Properties predicted by machine learning for known or invented materials (not first-principles results).

We ran ML-r2SCAN on K2LiY(BH4)6 (space group Fm-3) and found that its static relative permittivity is 7. We ran ML-PBE0 on cesium periodate (space group Pnc2) and found that its static relative permittivity is 5.6. We ran ML-r2SCANh on KTiO(NO3)3 (space group P21) and found that its static relative permittivity is 6.2. When CaS3O10 (space group P21/c) is calculated with ML-r2SCAN, the static relative permittivity is 5.6.